Estimated by a model fitted to DFT

ML-predicted hybrid DFT (HSE06) predicts that a complex of an interstitial K atom and a N atom occupying an O lattice site in m-zirconium(IV) oxide (remark: shallow levels aren't counted) has a (+3/0) defect level below the bottom of the conduction band of 3.59 eV.
surrogate hybrid DFT (HSE06) predicts that a complex of an interstitial C atom and a Cu atom occupying an Al lattice site in θ-aluminum(III) oxide in C2/m, no. 12 has a pair binding energy for p-type limit, EF = Ev (isolated defects minus complex) of 0.93 eV.
surrogate hybrid DFT (HSE06) gives a complex of Li at a substitutional site and Al at a substitutional site in diamond (carbon) a pair binding energy for neutral pair from neutral constituents (isolated defects minus complex) of 4.83 eV.
ML-estimated DFT (r2SCAN) gives Ba migration by the vacancy mechanism in SiC in P63mc (4H, on Si's site, paired with a vacancy of Si, charge +2) a migration barrier of 5.34 eV.
estimated hybrid DFT (HSE06) gives La on Ga's site next to interstitial C in β-Ga2O3 in C2/m a pair binding energy for neutral pair from neutral constituents (isolated defects minus complex) of 0.31 eV.
ML-estimated hybrid DFT (HSE06) gives a complex of an interstitial Be atom and a W atom occupying an In lattice site in bixbyite diindium trioxide in Ia3̄, no. 206 a pair binding energy for n-type limit, EF = Ec (isolated defects minus complex) of -0.53 eV.
surrogate DFT (r2SCAN) predicts that Bi migration by the interstitial mechanism in SiGe in F-43m (ordered zinc-blende, charge +1) has a migration barrier of 1.43 eV.
estimated hybrid DFT (HSE06) gives a complex of a La atom occupying a Ga lattice site and an As atom occupying a N lattice site in hexagonal gallium mononitride (remark: shallow levels aren't counted) a (+3/+2) defect level below the bottom of the conduction band of 3.12 eV.
surrogate hybrid DFT (HSE06) gives a complex of a Si atom occupying a N lattice site and a Ca atom occupying an Al lattice site in wurtzite aluminium nitride in P6₃mc, no. 186 a pair binding energy for (Ca_{Al}–Si_{N})[0] from Ca_{Al}[-1] + Si_{N}[+1] (isolated defects minus complex) of 0.86 eV.
surrogate hybrid DFT (HSE06) predicts that Wᵢ diffusion in zinc blende ZnTe (q=+1) has a migration barrier of 1.09 eV.
ML-estimated hybrid DFT (HSE06) gives Mo on Ti's site next to P on O's site in anatase TiO2 in I41/amd a pair binding energy for (Mo_{Ti}–P_{O})[+8] from Mo_{Ti}[+2] + P_{O}[+6] (isolated defects minus complex) of -1.15 eV.
estimated DFT (r2SCAN) gives migration of the Mo_{B}–V_{B} pair in zinc blende boron monoarsenide (q=+2) a migration barrier of 3.84 eV.
surrogate hybrid DFT (HSE06) gives a complex of a Lu atom occupying a Mg lattice site and a C atom occupying a Mg lattice site in rock salt magnesium monoxide a pair binding energy for neutral pair from neutral constituents (isolated defects minus complex) of 2.1 eV.
estimated hybrid DFT (HSE06) gives S migration by the vacancy mechanism in YF3 in Pnma (orthorhombic, on F's site, paired with a vacancy of F, charge 0) a migration barrier of 1.03 eV.
ML-estimated hybrid DFT (HSE06) gives a complex of a W atom occupying an Y lattice site and a La atom occupying an Y lattice site in cubic yttrium sesquioxide a pair binding energy for (La_{Y}–W_{Y})[+1] from La_{Y}[0] + W_{Y}[+1] (isolated defects minus complex) of 0.2 eV.
estimated DFT (r2SCAN) gives Mn migration by the vacancy mechanism in Si in Fd-3m (diamond-cubic, on Si's site, paired with a vacancy of Si, charge +1) a migration barrier of 1.43 eV.
ML-hybrid DFT (HSE06) predicts that a complex of a Sn atom occupying a Sc lattice site and a Mn atom occupying a Sc lattice site in cubic scandium sesquioxide has a pair binding energy for (Mn_{Sc}–Sn_{Sc})[-3] from Mn_{Sc}[-2] + Sn_{Sc}[-1] (isolated defects minus complex) of -0.15 eV.
estimated hybrid DFT (HSE06) predicts that a complex of a P atom occupying a Si lattice site and a Ge atom occupying a Si lattice site in α-quartz silicon(IV) oxide in P3₂21, no. 154 has a pair binding energy for (Ge_{Si}–P_{Si})[+1] from Ge_{Si}[0] + P_{Si}[+1] (isolated defects minus complex) of 0.09 eV.
estimated hybrid DFT (HSE06) gives P on Si's site next to Sr on Si's site in HfSiO4 in I41/amd a pair binding energy for (P_{Si}–Sr_{Si})[-5] from P_{Si}[-3] + Sr_{Si}[-2] (isolated defects minus complex) of -1.22 eV.
ML-hybrid DFT (HSE06) gives a complex of a Ta atom occupying a Ca lattice site and a Na atom occupying a Ca lattice site in α-calcium difluoride a pair binding energy for (Na_{Ca}–Ta_{Ca})[-1] from Na_{Ca}[-1] + Ta_{Ca}[0] (isolated defects minus complex) of 0.14 eV.
estimated DFT (r2SCAN) gives Zrᵢ diffusion in rhombohedral yttrium oxide fluoride (q=+4) a migration barrier of 2.55 eV.
ML-estimated hybrid DFT (HSE06) gives F on O's site next to Nb on Hf's site in monoclinic HfO2 in P21/c (remark: shallow levels aren't counted) a (+1/0) defect level below the bottom of the conduction band of 1.57 eV.
surrogate hybrid DFT (HSE06) predicts that a complex of a Zr-site vacancy and an Y atom occupying a Zr lattice site in hafnium zirconate (HfZrO₄) in Pc, no. 7 (an ordered alloy) has a pair binding energy for (Y_{Zr}–V_{Zr})[-2] from Y_{Zr}[-1] + V_{Zr}[-1] (isolated defects minus complex) of 0.1 eV.
ML-predicted hybrid DFT (HSE06) predicts that a complex of an interstitial Cu atom and a Mg atom occupying a Sn lattice site in rutile tin(IV) oxide in P4₂/mnm, no. 136 has a pair binding energy for neutral pair from neutral constituents (isolated defects minus complex) of 4.92 eV.
surrogate hybrid DFT (HSE06) predicts that a complex of an interstitial N atom and a Be-site vacancy in α-beryllium monoxide has a pair binding energy for n-type limit, EF = Ec (isolated defects minus complex) of -1.58 eV.
surrogate hybrid DFT (HSE06) predicts that a complex of a Si atom occupying a Ga lattice site and a Nb atom occupying a Ga lattice site in zinc blende gallium monophosphide has a pair binding energy for (Nb_{Ga}–Si_{Ga})[+1] from Nb_{Ga}[0] + Si_{Ga}[+1] (isolated defects minus complex) of 0.13 eV.
ML-hybrid DFT (HSE06) gives Ge on O's site next to Ge on O's site in alpha-quartz GeO2 in P3121 a pair binding energy for n-type limit, EF = Ec (isolated defects minus complex) of 0.83 eV.
estimated hybrid DFT (HSE06) gives a complex of a P atom occupying an O lattice site and an As atom occupying a Zn lattice site in indium gallium zinc oxide (InGaZnO₄) in P2/m, no. 10 (an ordered alloy) a pair binding energy for EF = Ev + Eg/2 (isolated defects minus complex) of 1.03 eV.
surrogate hybrid DFT (HSE06) gives Al on Mo's site next to Zr on Mo's site in 2H-MoS2 in P63/mmc a pair binding energy for (Al_{Mo}–Zr_{Mo})[-3] from Al_{Mo}[-1] + Zr_{Mo}[-2] (isolated defects minus complex) of -0.67 eV.
ML-predicted hybrid DFT (HSE06) predicts that a complex of a Si atom occupying a Ce lattice site and a N atom occupying an O lattice site in cubic ceric oxide (remark: shallow levels aren't counted) has a (+3/-1) defect level above the top of the valence band of 1.97 eV.
surrogate hybrid DFT (HSE06) predicts that a complex of an interstitial Ni atom and a Ga atom occupying a P lattice site in ZB indium monophosphide has a pair binding energy for neutral pair from neutral constituents (isolated defects minus complex) of 0.84 eV.
ML-predicted hybrid DFT (HSE06) gives Fe on Ti's site next to Ga on Ti's site in tetragonal SrTiO3 in I4/mcm a pair binding energy for Fermi level at the host's own trapped hole's level (isolated defects minus complex) of 0.23 eV.